Task: estimate the ML-r2SCAN+rVV10 result for In₅Ga₂Cu₅ (Pmn2₁).
Answer: density ρ 8.17 g/cm3